Estimated by a model fitted to DFT

compound & functional & work per unit area to separate the interface into two free surfaces [J/m^2] \\
\hline
MoO₃ (100) on LaScO₃ (100) & ML-r2SCAN+rVV10 & 0.61 \\